Machine-learning estimates, not calculations

Compound  Space group  Case  Functional  Result
gallium nitride  -  W atom occupying a Ga lattice site complexed with the Mn interstitial  ML-predicted DFT-HSE06  association energy (neutral pair from neutral constituents, energy cost of separating the pair) 1.27 eV
low quartz (silica)  -  Be atom occupying a Si lattice site complexed with a missing Si atom  estimated DFT-HSE06  association energy ((Be$_{Si}$–v$_{Si}$)$^{-}$ formed from Be$_{Si}^{-}$ + v$_{Si}^{0}$, energy cost of separating the pair) 1.82 eV
4H-silicon carbide  -  Ba atom occupying a Si lattice site complexed with a missing C atom  estimated DFT-HSE06  association energy (neutral pair from neutral constituents, energy cost of separating the pair) 6.01 eV
monoclinic HfO2  P21/c  Ag on Hf's site next to S on O's site  ML-estimated DFT-HSE06  association energy (neutral pair from neutral constituents, energy cost of separating the pair) 4.28 eV